Output of a DFT surrogate for real and hypothetical materials.

According to an ML model of a dielectric-dependent hybrid + SOC, β-In0.25Lu1.75O3/β-Al0.25Ga1.75O3 on β-Ga2O3(−201) (remark: this method failed a lab check) has an E_v(β-In0.25Lu1.75O3) - E_v(β-Al0.25Ga1.75O3) of 0.9 eV.
According to an ML model of a dielectric-dependent hybrid + SOC, the BaTiO3/Ca0.5Sr0.5ZrO3 heterojunction on a (001) NdScO3 substrate (remark: this method failed a lab check) has an E_v(BaTiO3) - E_v(Sr0.5Ca0.5ZrO3) of 0.9 eV.